# Estimates from a network trained on simulations for possibly hypothetical materials

ML-r2SCAN meta-GGA gives trigonal Pr<sub>3</sub>NdTh<sub>2</sub>S<sub>10</sub> (space group P-3m1) an electron effective mass m* of 1.09 m_0.
ML-r2SCAN+U gives NiAs3O9 (space group Pccn) an electron effective mass m* of 4.1 m_0.
ML-r2SCAN+U predicts that triclinic Zn<sub>3</sub>Cr<sub>2</sub>Nb(VO<sub>4</sub>)<sub>6</sub> (space group P1) has an electron effective mass m* of 12.1 m_0.
ML-r2SCAN meta-GGA gives the (101) surface of Al2S3 (space group Pnma) a VBM depth below vacuum of 6.71 eV.
ML-HSE06 + SOC predicts that a GaAs<sub>0.625</sub>Sb<sub>0.375</sub>/Al<sub>0.0625</sub>Ga<sub>0.9375</sub>As<sub>0.0625</sub>Sb<sub>0.9375</sub> heterostructure, (001) orientation, at the in-plane lattice constant of InP (remark: this method failed a lab check) has a hole barrier from the first layer into the second layer of -0.41 eV.
ML-r2SCAN+rVV10 with HSE06 band edges predicts that the SiO<sub>2</sub>(100) (I-42d)/CdZnTe<sub>2</sub>(100) [zincblende (110)] interface has a hole barrier from the film into the substrate of -3.88 eV.
ML-HSE06 + SOC gives an In<sub>0.3125</sub>Ga<sub>0.6875</sub>As/In<sub>0.5</sub>Al<sub>0.4375</sub>Ga<sub>0.0625</sub>As heterostructure, (001) orientation, at the in-plane lattice constant of In<sub>0.375</sub>Al<sub>0.625</sub>As (remark: this method failed a lab check) an electron barrier from the first layer into the second layer of 0.38 eV.
ML-r2SCAN meta-GGA gives tetragonal ZnRu<sub>5</sub>Si<sub>4</sub> (space group P4/mmm) an estimated band gap of 0.00 eV.
ML-r2SCAN meta-GGA gives rhombohedral YSc<sub>12</sub>Co<sub>3</sub>Cu<sub>4</sub>Pd<sub>12</sub> (space group R3m) an intraband plasma frequency of 2.79 eV.
ML-r2SCAN meta-GGA predicts that CaLa2ZrGa2Pd6 (space group P4/mmm) has an intraband plasma frequency of 4.25 eV.
ML-r2SCAN+rVV10 gives Ag(100)/monolayer ZrSe<sub>2</sub> a work of adhesion W<sub>adh</sub> for rigid separation of 0.85 J/m2.
ML-r2SCAN meta-GGA gives amorphous SiO2/HfO2 with an oxide layer of 75% Sm and 25% Lu (remark: a learned potential made the glass; this method failed a lab check; the HfO2 is largely crystalline) a change in threshold voltage of -0.431 V.
ML-r2SCAN+rVV10 predicts that LuPO<sub>4</sub>(110)/cubic TaN(100) (remark: this method failed a lab check) has a work per unit area to separate the interface into two free surfaces of 1.20 J/m2.
ML-HSE06 hybrid DFT gives tetragonal RbCaIBr<sub>2</sub> (space group P4/mbm) an estimated band gap of 5.15 eV.
ML-r2SCAN+rVV10 predicts that a (041)-oriented surface of orthorhombic V<sub>3</sub>Se (space group Cmcm) has a work function φ of 3.98 eV.
ML-r2SCAN meta-GGA predicts that triclinic Na6CuB4O10 (space group P-1, triclinic) has an incompressibility of 55 GPa.
ML-r2SCAN meta-GGA gives a neutral missing Rh atom in trigonal YScBRh<sub>2</sub>C (space group P3) (rhodium-rich environment) an energy of formation of 2.14 eV.
ML-r2SCAN meta-GGA predicts that tetragonal LaPdGa<sub>3</sub> (space group I4mm) has an incompressibility of 92 GPa.
ML-r2SCAN with HSE06 band edges gives S vacancy in Cd4SeS3 (space group P-43m) (in the growth that favours it most) (remark: further charges may be stable) an E<sub>form</sub> (E<sub>F</sub> at midgap) of 1.13 eV.
ML-r2SCAN meta-GGA gives orthorhombic SmNi4P2 (space group Pnnm, orthorhombic) an intraband plasma frequency of 2.53 eV.
ML-r2SCAN+rVV10 gives InSb(110)/KH(100) (remark: this method failed a lab check) a work per unit area to separate the interface into two free surfaces of 0.31 J/m2.
ML-r2SCAN+rVV10 with HSE06 band edges predicts that a film of Rh(001) on ThO<sub>2</sub>(111) has an electron barrier height of 2.83 eV.
ML-HSE06 + SOC predicts that an AlAs<sub>0.5</sub>Sb<sub>0.5</sub>/AlP heterostructure, (001) orientation, at the in-plane lattice constant of InP (remark: this method failed a lab check) has a hole barrier from the first layer into the second layer of 0.63 eV.
ML-r2SCAN meta-GGA predicts that the ZrO<sub>2</sub>/V<sub>3</sub>W interface, with 4.5 O/nm² at the interface (remark: a learned potential made the glass; this method failed a lab check) has a Φ<sub>m</sub>,eff of 3.97 eV.